amorphous Ta79Mg13Hf8 oxide was studied in ML-r²SCAN+rVV10 (remark: a learned potential made the glass), where its ρ equals 7.48 g cm⁻³.